# Estimates from a network trained on simulations for known or invented materials

MoGa (R-3m, no. 166) by ML-r2SCAN meta-GGA → predicted E_gap 0.00 eV
MnGe2Te4 (C2/m) by ML-r2SCAN+rVV10 → predicted E_gap 0.00 eV
MgV2O6 (C2/m, no. 12), Mn replacing Mg (Mn(Mg)) by an ML model of the study of a defect (r2SCAN, against HSE06's band edges) (remark: further charges may be stable) → ΔEf of the defect at midgap under optimal growth conditions for its formation -0.19 eV
ScRh3/AlSb(110) interface by ML-r2SCAN meta-GGA → interfacial energy -0.31 J/m^2
hexagonal GaN(10-10) grown on CdP2(100) by ML-r2SCAN+rVV10 with HSE06 band edges → VBM of the film relative to the substrate -1.11 eV
ScNiTi3 (P4/mmm), (112) surface by ML-r2SCAN meta-GGA → ΔE_H* (r2SCAN) -1.24 eV
BiCuPdTe3 (P212121, no. 19), Bi on the Pd site (BiPd) by ML-DD-RSH-CAM (remark: further charges may be stable) → (0/-1) charge transition level above the VBM 0.36 eV
Al2Te3 (Cc), Te on Al's site, in the growth that favours it most by ML-r2SCAN+rVV10 with HSE06 band edges (remark: further charges may be stable) → formation energy ΔEf with the Fermi level at the center of the bandgap 0.97 eV
Ag2HgTiSe4 (Pmn21, no. 31) by ML-HSEsol (remark: without LO-TO splitting) → highest-frequency Γ mode without LO–TO splitting 330 cm⁻¹
ZnAu2O4 (P21/c, no. 14) by ML-r2SCAN+U → formation energy from the elements -0.61 eV per atom
SrCaP2 (P-62m), O on P's site by ML-r2SCAN+rVV10 with HSE06 band edges (remark: further charges may be stable) → (+1/0) charge transition level above the VBM 0.11 eV
InGaP2(100) [zincblende (110)] contacted by Pt(100) by ML-r2SCAN+rVV10 with HSE06 band edges (remark: this method failed a lab check) → ΦBn 0.82 eV
CdIn2S4 (Cccm, no. 66), In on the S site (InS) by ML-DD-RSH-CAM (remark: further charges may be stable) → (0/-1) charge transition level above the VBM 2.70 eV
AgTlZn14Se16 (P4, no. 75) by ML-r2SCANh → predicted E_gap 1.16 eV
Fr3PuO4 (I4/mmm, no. 139) by ML-r2SCAN meta-GGA → formation energy from the elements -2.24 eV per atom
fcc Ga, single sulfur impurity atom by ML-r2SCAN meta-GGA → solution energy relative to the elemental solute 0.56 eV
CuMg2AlRh4 (I-42m, no. 121) by ML-r2SCAN+rVV10 → K0 169 GPa
amorphous Ti69La31 oxide by ML-r2SCAN+rVV10 (remark: a learned potential made the glass) → energy of formation -3.52 eV per atom
2L-CdAl2Te4 by ML-r2SCAN+rVV10 (remark: this method failed a lab check) → work of separation W_sep 0.248 J/m^2
α-FeSi2 on AlGaSb2(110) by ML-r2SCAN meta-GGA → interfacial energy 1.59 J/m^2
LiAgPa2S6 (R3, no. 146) by ML-r2SCAN meta-GGA → predicted E_gap 1.46 eV
NaLiBe3O4 (P-1, no. 2), N replacing O (NO) by ML-HSE06 hybrid DFT (remark: further charges may be stable) → (0/-1) charge transition level above the VBM 2.72 eV
Sc3Y4Si4 (Immm, no. 71) by ML-r2SCAN meta-GGA → free-carrier plasma frequency 1.91 eV
Sr3LaScN4 (Cm, no. 8) by ML-HSE06 hybrid DFT → clamped-ion dielectric permittivity ε(∞) 5.81